# Values estimated by a neural network for possibly hypothetical materials (not simulated directly)

Formula; Symmetry; Functional; Spin-orbit-corrected formation energy per atom [eV per atom]
Ba₂GeI₆; P3̄1m; ML-r²SCAN+rVV10; -1.43